Approximate values from a learned model (not simulated directly):

MgSe2(110) covered by Cs2HgO2(001), fit 2; ML-r2SCAN+rVV10 with HSE06 band edges; valence offset (film less substrate): 1.42 eV
hexagonal Ce3MnGaS7(10-10) surface [P63, no. 173]; ML-DFT-r2SCAN; surface energy: 0.70 J/m2
monoclinic B2TeSe2 [C2/m, no. 12]; ML-r2SCAN+rVV10 (remark: without LO-TO splitting); top optical phonon: 883 cm-1
monoclinic CsRbNi3F8 [C2/c, no. 15]; ML-DFT-r2SCAN; bulk modulus: 50.0 GPa